Estimates, from a fitted model

For each compound: ML-estimated direct gap [electron volts]; ML-estimated relative permittivity; ML-estimated Debye temperature [K]; ML-estimated coefficient of linear thermal expansion [10⁻⁶/K]; ML-estimated average volume per atom [Å³]
Y1.2Bi0.8S3, 1.8 30.8 256 12.2 23.4
NaGdBr4 (Fd-3m), 4.4 7.1 151 24.2 31.7
Ga1.9In0.1O3, 5.0 11.4 538 6.3 10.62
MgSe3, 1.9 11.4 229 15.6 23.9
La12VO20, 3.9 22.6 376 9.8 16.80
As10In6Pb, 0.8 24.6 209 9.8 25.8
Na2ZrC2, 1.5 15.3 408 17.6 16.24
InO (indium monoxide), 2.3 10.8 274 8.9 17.51
Ba7Ta3Nb2Bi3O24, 3.3 88 324 9.3 15.36
Rb3N, 0.9 8.3 103 39.9 44.1
BiN, 1.1 80 239 13.1 17.87
Na6MgS4 (P63mc), 3.8 8.0 353 25.7 22.2
Al1.9Fe0.1O3, 4.3 10.2 905 6.4 9.06
NaPrSe2, 3.3 14.0 237 17.7 27.3
TbBiO3, 3.6 29.3 288 10.4 15.25
Tl2Fe3Te3S, 0.61 21.9 150 16.2 25.3
Na2RhC2, 1.3 12.1 307 21.1 17.72
Al3NiP3, 1.3 17.8 499 9.0 17.18
SbNO, 3.0 13.1 232 11.7 17.89
Nd3FeN4, 0.71 32.7 377 10.1 14.86
BaDyCuS3, 2.5 13.3 271 13.8 23.0
Sn4I6O, 1.7 25.1 119 26.1 35.2
Cs2AgBiBr4.26I1.74, 2.4 12.8 129 25.7 38.2
Sn0.7In0.3S, 1.4 33.6 225 14.4 24.0